ML-r²SCAN+rVV10 predicts that amorphous P<sub>0.39</sub>Zr<sub>0.26</sub>Sc<sub>0.24</sub>Si<sub>0.11</sub>O<sub>2.075</sub> (remark: a learned potential made the glass) has a ΔE<sub>form</sub> of -3.14 eV/atom.
ML-GW (G₀W₀@r²SCAN) gives Cu3ZnO4 (P42/mmc) an estimated energy band gap of 1.64 eV.
ML-r²SCAN+U predicts that Ga2 In4 Y1 (Fd-3m, no. 227) has a formation energy from the elements of -0.22 eV/atom.
ML-DFT-r2SCAN predicts that B3 Fe3 Nb3 Rh3 Si2 (Pmmm, no. 47) has an average linear thermal expansion coefficient at 300 K of 7.4 ppm/°C.
ML-DFT-PBEsol gives Ba2 Na1 O6 Pu1(311) surface (Fm-3m, no. 225) a valence band maximum below the vacuum level of 4.33 eV.
ML-DFT-r2SCAN gives Br2 Cl3 I1 Li3 Na3 (P1, no. 1) an estimated energy band gap of 4.99 eV.
ML-DFT-r2SCAN predicts that La1 Pd1 Si1(502) surface (P2<sub>1</sub>3, no. 198) has a WF of 3.45 eV.
ML-r²SCAN with HSE06 band edges predicts that Sm on Ba's site in Ba3V2O8 (R-3m) (in the growth that favours it most) (remark: further charges may be stable) has an energy of defect formation with the Fermi level at the gap centre of -0.21 eV.